compound; space group; theory; interband ε2 (1.25 eV)
Al2Ti5Ge2; Cmce, orthorhombic; ML-DFT-r2SCAN; 27.5
ZnMnNb2C; P4/mmm, tetragonal; ML-DFT-r2SCAN; 25.8
Au6Ni3Al6Zr4Hf6; P21/m, monoclinic; ML-DFT-r2SCAN; 30.4
Ca3AuY4; Pm, monoclinic; ML-DFT-r2SCAN; 23.7
Ir4FeZr7; P4/mmm, tetragonal; ML-DFT-r2SCAN; 30.9
Ba2MgAu3Bi4; P-4m2; ML-r2SCAN+rVV10; 13.9
Rh3Pd4NiAl5Y5; P2/m, monoclinic; ML-DFT-r2SCAN; 25.0
Ca3Mg9Ru2; Immm; ML-DFT-r2SCAN; 24.4
Na2SrCu3Sb3; P63/mcm; ML-r2SCAN+rVV10; 3.83
AlPt2Sc; Cmcm, orthorhombic; ML-DFT-r2SCAN; 24.2
ZnAg2Y2; Immm, orthorhombic; ML-DFT-r2SCAN; 28.7
Hf5Sn3S; P63/mcm; ML-DFT-r2SCAN; 22.8